Estimates for ideal, clean interfaces

When the cubic HfN (100)/tetragonal BiOI (001) interface is calculated with ML-predicted r2SCAN+rVV10 (remark: this method failed a lab check: work of separation), the work of separation is 0.82 J/m².
We ran ML-predicted r2SCAN+rVV10 on Pm-3m VTc(100) on I4/m Nb4N5(001) and found that its work of separation is 5.42 J/m².
When the orthorhombic Ga (111)/tetragonal Sn (100) interface is calculated with ML-predicted r2SCAN+rVV10, the work of separation is 1.23 J/m².
We ran ML-predicted r2SCAN+rVV10 on the hexagonal MgB2 (10-11)/orthorhombic PtGe2 (101) interface and found that its work of separation is 2.36 J/m².
We ran ML-predicted r2SCAN+rVV10 on the orthorhombic Zr3AlN (001)/orthorhombic SiSe2 (110) interface (remark: this method failed a lab check: work of separation) and found that its work of separation is 1.81 J/m².
We ran ML-predicted r2SCAN+rVV10 on the tetragonal Ti5Si4 (101)/cubic BAs (100) interface (remark: this method failed a lab check: work of separation) and found that its work of separation is 2.91 J/m².
When P42/mnm RuO2(110) on I4/mcm CsN3(100) is calculated with ML-predicted r2SCAN+rVV10 (remark: this method failed a lab check: work of separation), the work of separation is 0.81 J/m².
We ran ML-predicted r2SCAN+rVV10 on I4/mmm Ba3In2O6(001) on Fm-3m CaS(100) and found that its work of separation is 1.26 J/m².
When the cubic Na (111)/orthorhombic CrB (010) interface is calculated with ML-predicted r2SCAN+rVV10, the work of separation is 1.42 J/m².
When P63/mmc NiAs(10-10) on F-43m InP(110) is calculated with ML-predicted r2SCAN+rVV10 (remark: this method failed a lab check: work of separation), the work of separation is 0.95 J/m².
When the tetragonal Zr3Te (110)/cubic NdCd (100) interface is calculated with ML-predicted r2SCAN+rVV10, the work of separation is 2.8 J/m².
When the orthorhombic GeSe (100)/rhombohedral Tl2O (0001) interface is calculated with ML-predicted r2SCAN+rVV10, the work of separation is 0.4 J/m².
We ran ML-predicted r2SCAN+rVV10 on the tetragonal Pr2O2Te (101)/rhombohedral Sr2NI (11-20) interface and found that its work of separation is 1.04 J/m².
When the cubic Al (111)/cubic CsPbCl3 (110) interface is calculated with ML-predicted r2SCAN+rVV10 (remark: this method failed a lab check: work of separation), the work of separation is 0.35 J/m².
We ran ML-predicted r2SCAN+rVV10 on Pm-3m FeRh(100) on Fd-3m YRh2(100) and found that its work of separation is 3.99 J/m².
When P63/mmc MgMoN2(0001) on Pnma LaInO3(110) is calculated with ML-predicted r2SCAN+rVV10, the work of separation is 2.89 J/m².
When the InSe (0001) (P63/mmc)/hexagonal GaN (10-10) interface is calculated with ML-predicted r2SCAN+rVV10, the work of separation is 0.36 J/m².
We ran ML-predicted r2SCAN+rVV10 on the cubic Ta (100)/orthorhombic TlF (100) interface (remark: this method failed a lab check: work of separation) and found that its work of separation is 1.04 J/m².
When the cubic VN (100)/monoclinic Ni5Ge3 (100) interface is calculated with ML-predicted r2SCAN+rVV10, the work of separation is 2.45 J/m².
When In (101)/C (111) (diamond structure) is calculated with ML-predicted r2SCAN+rVV10 (remark: this method failed its lab check), the work of separation is 0.55 J/m².
When Ce (111)/Al-ended Nb2AlC (0001) (211 MAX type) is calculated with ML-predicted r2SCAN+rVV10 (remark: this method has passed no lab check, and failed one on pairs that react), the work of separation is 2.79 J/m².
We ran ML-predicted r2SCAN+rVV10 on the cubic LuMg (111)/cubic Xe (100) interface (remark: this method failed a lab check: work of separation) and found that its work of separation is 0.19 J/m².
When Pb (001)/MgWO4 (010) (wolframite type) is calculated with ML-predicted r2SCAN+rVV10 (remark: this method failed a lab check: a work of adhesion's change between two substrates), the work of separation is 0.34 J/m².
When the orthorhombic ZrGe (010)/tetragonal ZrH2 (101) interface is calculated with ML-predicted r2SCAN+rVV10, the work of separation is 2.28 J/m².